# Values estimated by a neural network

Formula & Symmetry & Case & Functional & Result \\
\hline
Ba4MgCu3Ir2O13 & I-4m2 & - & ML-r²SCAN & zero-point energy 55 meV atom⁻¹ \\
barium gallium nitride (Ba$_3$Ga$_2$N$_4$) & P2$_1$2$_1$2 & neutral Ba vacancy defect, at the Ba-rich extreme & ML-r²SCAN & net moment change 0.9 Bohr magnetons \\
lanthanum magnesium rhenium oxide (La$_5$MgRe$_3$O$_{16}$) & P$\bar{1}$ & - & ML-r²SCAN & splitting between the top valence band and the next same-spin band 0.06 eV \\
Y4Tm6GaBi3Sb3 & Pm & - & ML-r2SCAN+rVV10 & ε′(633 nm) 8 \\
potassium silver plutonium sulfide (K$_3$AgPu$_2$S$_6$) & C2/m & (1 1 0) surface & ML-r2SCAN+rVV10 & filled surface-state position with respect to the VB maximum 0.17 eV \\
Ba15Zn5As6Pt9 & R-3 & - & ML-r²SCAN & fraction of daylight transmitted by a 10-nm-thick film 36 % \\
potassium copper selenide (KCu$_3$Se$_2$) & C2/m & - & ML-r2SCAN shifted to the HSE06 gap & 589 nm birefringence 0.4 \\
LiTcO4 & I41/a & at 300 K & ML-r²SCAN & four-phonon share of heat-carrying phonon scattering in per cent 22 \\
yttrium scandium palladium germanide (YSc$_2$Pd$_4$Ge$_4$) & Immm & - & ML-r²SCAN & ε$_2$ at 1.25 eV excluding the intraband (Drude) term 18 \\
intermetallic TiMoCo$_4$ & F$\bar{4}$3m & - & ML-r²SCAN & energy of the lowest plasmon mode 11 eV \\
Mg$_2$P$_3$Br & C2/c & - & ML-r²SCAN & zero-point energy 45 meV atom⁻¹ \\
SrB2(P2O7)2 & P-1 & - & ML-r²SCAN & electron effective mass including polaronic renormalisation 1.0 m_0 \\